Estimates, from a fitted model

Table. ML-estimated elastic constant C44 [GPa].
P4$_3$ H$_3$O$_7$PrSSi = 28.0
Fe$_4$O$_{0.15}$N$_{0.85}$ = 10.5
Ca0.9Er0.1F2.038 = 34.8
GaCo3 = 91
molybdenum tungsten oxide Mo$_2$WO$_7$ = 88
AgI$_{0.4}$Br$_{0.6}$ = 4.69
ErNbO4 = 55
copper carbide Cu$_2$C = 40.5
rubidium boride Rb$_2$B$_3$ = 10.2
Na9Mn3N5 = 23.8
NaGaSe2 = 16.2
ZnIF = 8.7
ruthenium titanium carbide Ru$_{0.06}$Ti$_{0.94}$C$_{0.961}$ = 185
O$_8$SiZr$_3$ = 40.1
AlGaBr6 = 5.1
Cs1.35Rb0.65 = 1.34